Rough figures, taken from calculations and perturbed at random.

We report the approximate HSE06 E$_{mig}$ for 3D diffusion for vacancy-mediated B diffusion on the Si sublattice in Si (Fd$\bar{3}$m, diamond-cubic, q = 0, unpaired electrons: 1) as about 2.81 eV.
What does approximate r2SCAN give for the migration energy barrier E$_{m}$ parallel to the (0 0 1) plane of $\mathrm{Ni_{i}}$ migration in B1 N1 (P6$_{3}$/mmc, hexagonal, q = 0)? about 0.3 eV.
What does approximate r2SCAN give for the E$_{mig}$ for 3D diffusion of vacancy-mediated Cd diffusion on the Ca sublattice in Ca1 F2 (Fm$\bar{3}$m, fluorite-type, q = -2)? about 2.17 eV.
The short answer is that the approximate HSE06 migration energy barrier along the [0 1 0] direction for $\mathrm{Ga_{i}}$ migration in Al2 O3 (C2/m, θ-phase, q = +3) is about 0.44 eV.
When vacancy-mediated N diffusion on the P sublattice in Ga1 P1 (F$\bar{4}$3m, zinc-blende, q = +1) (remark: At the lowest form or the saddle a carrier is only weakly bound, and spreads over much of the supercell) is treated with approximate HSE06, the E$_{mig}$ for 3D diffusion is about 2.84 eV.
Next is vacancy-mediated Si diffusion on the Zr sublattice in N1 Zr1 (Fm$\bar{3}$m, rock-salt) (remark: The lowest form has the vacancy as far from the guest as the definition allows, so they may repel, and be kept together only by the definition), where approximate r2SCAN puts the E$_{mig}$ for 3D diffusion at 2.58 eV.
Approximate r2SCAN | $\mathrm{Zr_{i}}$ migration in As1 Ga1 (F$\bar{4}$3m, zinc-blende, q = +2, unpaired electrons: 2) (remark: The search reached its limit of time before it had tried every likely hop, so a lower path is likelier than usual; If the spin changes on the way, to 0 unpaired electrons, the barrier in r2SCAN could be as low as 1.20 eV; If the spin changes on the way, to 0 unpaired electrons, the barrier in HSE06 could be as low as 1.32 eV) | E$_{mig}$ for 3D diffusion | about 1.87 eV
Going by approximate r2SCAN, the E$_{mig}$ for 3D diffusion for $\mathrm{Si_{i}}$ migration in Ga1 P1 (F$\bar{4}$3m, zinc-blende, q = +2) should be 0.68 eV.
For a system consisting of $\mathrm{Sn_{i}}$ migration in Ga2 O3 (C2/m, β-phase, q = +4) (remark: r2SCAN's barrier changed by +0.36 eV from the smaller supercell to the larger, so it may not be converged in the cell's size; In r2SCAN a form with the displaced host atom further from the guest, or the host further rearranged, lies up to 0.5 eV below the lowest compact form), the approximate r2SCAN migration energy barrier along the [0 0 1] direction is about 1.11 eV.
The approximate HSE06 data give the migration energy barrier along the [0 1 0] direction for Ga migration by the interstitial mechanism in Al2O3 (C2/m, θ-phase, charge +1) as about 0.34 eV.
If you need the E$_{mig}$ for 3D diffusion for $\mathrm{O_{i}}$ migration in Ge1 Si1 (F$\bar{4}$3m, ordered zinc-blende, q = 0) (remark: The final single points moved r2SCAN's barrier by -0.16 eV, so it depends on the k-points, or on which electronic state a run finds), approximate HSE06 gives 2.44 eV.
When vacancy-mediated Ca diffusion on the In sublattice in In1 P1 (F$\bar{4}$3m, zinc-blende, q = -4) (remark: The guest and the vacancy have formal charges of one sign, so they may repel, and be kept together only by the definition) is treated with approximate r2SCAN, the E$_{mig}$ for 3D diffusion is 1.6 eV.
The entry for $\mathrm{Fe_{i}}$ migration in B1 N1 (F$\bar{4}$3m, zinc-blende, q = 0, unpaired electrons: 2) records the approximate HSE06 E$_{mig}$ for 3D diffusion as about 1.3 eV.
Within the approximate r2SCAN approximation, the migration energy barrier along the [0 0 1] direction for vacancy-mediated Ta diffusion on the Sn sublattice in O2 Sn1 (P4$_{2}$/mnm, rutile, q = -3) takes the value about 3.44 eV.
The approximate HSE06 value of the migration energy barrier along the [0 0 1] direction for Br migration by the interstitial mechanism in HfSiO4 (I41/amd, zircon-type, charge +1) is about 0.15 eV.
Q: What is the approximate r2SCAN E$_{mig}$ for 3D diffusion for S migration by the vacancy mechanism in InP (F-43m, zinc-blende, on P's site, paired with a vacancy of P, charge +2) (remark: The guest and the vacancy have formal charges of one sign, so they may repel, and be kept together only by the definition)? A: about 2.2 eV.
Approximate r2SCAN puts the migration energy barrier along the [0 0 1] direction for vacancy-mediated La diffusion on the Ge sublattice in Ge1 O2 (P4$_{2}$/mnm, rutile, q = -5) at 3.0 eV.
